Surrogate-model predictions for known or invented materials (not simulated directly).

interface of AlxGa1−xSb (x = 0.4375) with AlAs1−xSbx (x = 0.875), pseudomorphic on In0.25Al0.75Sb(001) / ML-HSE06 with spin–orbit coupling (remark: this method failed a lab check) / electron barrier from the first layer into the second 0.12 eV
GaAs/InAs0.0625P0.4375Sb0.5 on InP(001) / ML-HSE06 with spin–orbit coupling (remark: this method failed a lab check) / electron barrier from the first layer into the second 0.12 eV
interface of InxAl1−xN (x = 0.3125) with aluminum nitride, pseudomorphic on AlN(0001) / ML-HSE06 with spin–orbit coupling (remark: this method failed a lab check) / electron barrier from the first layer into the second 1.71 eV
interface of InxGa1−xAs (x = 0.375) with InxAl1−xAs (x = 0.9375), pseudomorphic on GaAs(001) / ML-HSE06 with spin–orbit coupling (remark: this method failed a lab check) / electron barrier from the first layer into the second -0.18 eV
interface of ruthenium with Si1−xGex (x = 0.8125), pseudomorphic on Si0.59375Ge0.40625(001) / ML-HSE06 with spin–orbit coupling (remark: this method failed a lab check) / electron barrier from the first layer into the second 0.00 eV
interface of InxAl1−xAs (x = 0.1875) with indium arsenide, pseudomorphic on GaAs0.8125Sb0.1875(001) / ML-HSE06 with spin–orbit coupling (remark: this method failed a lab check) / electron barrier from the first layer into the second -0.93 eV
GaP/ZnS0.25Se0.5625Te0.1875 on GaAs(001) / ML-HSE06 with spin–orbit coupling (remark: this method failed a lab check) / electron barrier from the first layer into the second 0.10 eV
In0.25Ga0.75As0.1875Sb0.8125/In0.6875Ga0.3125As0.4375Sb0.5625 on In0.125Al0.875Sb(001) / ML-HSE06 with spin–orbit coupling (remark: this method failed a lab check) / electron barrier from the first layer into the second -0.20 eV
AlP0.375Sb0.625/In0.5625Ga0.4375As on InP(001) / ML-HSE06 with spin–orbit coupling (remark: this method failed a lab check) / electron barrier from the first layer into the second -0.77 eV
interface of InxGa1−xAs (x = 0.75) with In0.375Al0.5625Ga0.0625As, pseudomorphic on In0.25Al0.75As(001) / ML-HSE06 with spin–orbit coupling (remark: this method failed a lab check) / electron barrier from the first layer into the second 0.75 eV
interface of InxAl1−xAs (x = 0.1875) with In0.75Al0.0625Ga0.1875As, pseudomorphic on GaSb(001) / ML-HSE06 with spin–orbit coupling (remark: this method failed a lab check) / electron barrier from the first layer into the second -0.80 eV
interface of Al0.1875Ga0.8125As0.4375Sb0.5625 with GaAs1−xPx (x = 0.375), pseudomorphic on GaAs(001) / ML-HSE06 with spin–orbit coupling (remark: this method failed a lab check) / electron barrier from the first layer into the second -0.06 eV
interface of In0.5Ga0.5As0.9375Sb0.0625 with In0.1875Al0.8125As0.625Sb0.375, pseudomorphic on InP(001) / ML-HSE06 with spin–orbit coupling (remark: this method failed a lab check) / electron barrier from the first layer into the second 0.96 eV
interface of InxGa1−xAs (x = 0.25) with Al0.8125Ga0.1875As0.625Sb0.375, pseudomorphic on In0.0125Al0.9875As(001) / ML-HSE06 with spin–orbit coupling (remark: this method failed a lab check) / electron barrier from the first layer into the second 0.43 eV
interface of In0.9375Ga0.0625As0.125P0.875 with GaAs1−xSbx (x = 0.8125), pseudomorphic on InP(001) / ML-HSE06 with spin–orbit coupling (remark: this method failed a lab check) / electron barrier from the first layer into the second 0.44 eV
interface of magnesium sulfide with InxAl1−xP (x = 0.75), pseudomorphic on GaAs(001) / ML-HSE06 with spin–orbit coupling (remark: this method failed a lab check) / electron barrier from the first layer into the second -0.39 eV
interface of AlAs1−xSbx (x = 0.75) with InxAl1−xP (x = 0.0625), pseudomorphic on InP(001) / ML-HSE06 with spin–orbit coupling (remark: this method failed a lab check) / electron barrier from the first layer into the second -0.57 eV
interface of InxGa1−xN (x = 0.125) with InxAl1−xN (x = 0.0625), pseudomorphic on AlN(0001) / ML-HSE06 with spin–orbit coupling (remark: this method failed a lab check) / electron barrier from the first layer into the second 1.38 eV
In0.25Ga0.75As0.1875Sb0.8125/GaAs0.125Sb0.875 on InP(001) / ML-HSE06 with spin–orbit coupling (remark: this method failed a lab check) / electron barrier from the first layer into the second 0.20 eV
interface of AlxGa1−xAs (x = 0.5) with AlxGa1−xAs (x = 0.1875), pseudomorphic on GaAs(110) / ML-HSE06 with spin–orbit coupling (remark: this method failed a lab check) / electron barrier from the first layer into the second -0.23 eV
interface of MgS1−xTex (x = 0.8125) with magnesium telluride, pseudomorphic on CdTe(110) / ML-HSE06 with spin–orbit coupling (remark: this method failed a lab check) / electron barrier from the first layer into the second 0.40 eV
interface of InAs1−xPx (x = 0.625) with GaAs1−xSbx (x = 0.5), pseudomorphic on InP(110) / ML-HSE06 with spin–orbit coupling (remark: this method failed a lab check) / electron barrier from the first layer into the second 0.28 eV
interface of InAs1−xPx (x = 0.375) with InxAl1−xP (x = 0.5), pseudomorphic on ZnSe(001) / ML-HSE06 with spin–orbit coupling (remark: this method failed a lab check) / electron barrier from the first layer into the second 0.61 eV
interface of CaxMg1−xS (x = 0.3125) with ZnS1−xSex (x = 0.5625), pseudomorphic on GaAs(001) / ML-HSE06 with spin–orbit coupling (remark: this method failed a lab check) / electron barrier from the first layer into the second -0.44 eV
In0.8125Al0.1875As/In0.1875Ga0.8125As on GaAs(001) / ML-HSE06 with spin–orbit coupling (remark: this method failed a lab check) / electron barrier from the first layer into the second 0.13 eV
interface of AlAs1−xPx (x = 0.9375) with In0.5Al0.5As0.6875Sb0.3125, pseudomorphic on AlP(001) / ML-HSE06 with spin–orbit coupling (remark: this method failed a lab check) / electron barrier from the first layer into the second 0.07 eV
Zn0.5625Cd0.4375Se/Al0.6875Ga0.3125As on In0.3125Ga0.6875As(110) / ML-HSE06 with spin–orbit coupling (remark: this method failed a lab check) / electron barrier from the first layer into the second 0.68 eV
interface of germanium with Si1−xGex (x = 0.59375), pseudomorphic on Si0.75Ge0.25(001) / ML-HSE06 with spin–orbit coupling (remark: this method failed a lab check) / electron barrier from the first layer into the second -0.17 eV
interface of Al0.0625Ga0.9375As0.1875Sb0.8125 with InAs1−xPx (x = 0.5625), pseudomorphic on In0.375Ga0.625As(001) / ML-HSE06 with spin–orbit coupling (remark: this method failed a lab check) / electron barrier from the first layer into the second -0.66 eV
interface of CdSe1−xTex (x = 0.125) with Hg0.125Zn0.6875Cd0.1875Se, pseudomorphic on GaSb(001) / ML-HSE06 with spin–orbit coupling (remark: this method failed a lab check) / electron barrier from the first layer into the second 0.12 eV
Cd0.5625Mg0.4375Se0.75Te0.25/Al0.625Ga0.375As0.3125Sb0.6875 on GaSb(001) / ML-HSE06 with spin–orbit coupling (remark: this method failed a lab check) / electron barrier from the first layer into the second 0.56 eV
interface of gallium antimonide with In0.5Al0.3125Ga0.1875As, pseudomorphic on In0.215Ga0.785As(001) / ML-HSE06 with spin–orbit coupling (remark: this method failed a lab check) / electron barrier from the first layer into the second -0.42 eV